These calculated values have been blurred a little, so none is exact.

If you need the segregation energy per defect for a Σ5(310) tilt boundary in copper with carbon both occupying interstice 2 and replacing the large-volume host atom, and sulfur replacing the small-volume host atom, approximate DFT (r2SCAN) gives about -1.3 eV.
The predicted top of the highest hop in which the guest moves for diffusion of the $\mathrm{Si_{Cd}}$-$\mathrm{Vac_{Cd}}$ complex in zinc-blende cadmium telluride (#216, q = 0), using approximate DFT (r2SCAN), is 2.6 eV.
As for a native oxygen interstitial complexed with aluminum at the zinc position in IGZO (#10, alloy with ordered site occupancy), the binding energy (positive if they attract) (Fermi level at mid-gap) with approximate hybrid DFT (HSE06) comes out at 0.3 eV.
Evaluating the binding energy (positive if they attract) (N_O(-1) + S_O(+2) → N_O–S_O(+1)) for sulfur at the oxygen position complexed with nitrogen at the oxygen position in monoclinic hafnium dioxide (#14) (remark: a level of N_O–S_O may be missing) with approximate hybrid DFT (HSE06) gives 1.42 eV.
In approximate r2SCAN+rVV10, the unrelaxed work of separation associated with monolayer TiS3 on Tl(0001) is 0.0 J/m².
Approximate DFT (r2SCAN) | the Si$_{0.5}$Ge$_{0.5}$/Ge(001) heterojunction with an interfacial Ge or Si atom replaced by Ga (0.78 × 10¹⁴ atoms per square centimeter) (remark: the alloy is an ordered stand-in) | segregation energy (from the interior of Si0.5Ge0.5) | about -0.18 eV
In approximate DFT (r2SCAN), the free energy of segregation to grain boundaries associated with a solid solution of fluorine in gold at a temperature of 600 K is about 0.00 eV.
The predicted conduction band offset (In0.5Al0.5As less InP) for the interface of In0.5Al0.5As on InP(001), using approximate DFT (r2SCAN), is about 0.33 eV.
The approximate r2SCAN+rVV10 value of the work of separation for hexagonal CdS(10$\bar{1}$0) grown on InN(0001)A is 1.42 J/m².
